According to ML-r2SCAN with hybrid band edges, the Ge7Sn–Dy0.6In0.4O1.5 interface (remark: a learned potential made the glass; this method failed a lab check; 4f levels left out) has an Ec(insulator) - Ec(semiconductor) of 1.49 eV.

At the ML-r2SCAN with hybrid band edges level, the single-layer molybdenum disulfide–Hf0.9Y0.1O1.95 interface (remark: a learned potential made the glass; this method failed a lab check) shows an Ec(insulator) - Ec(semiconductor) of 2.48 eV.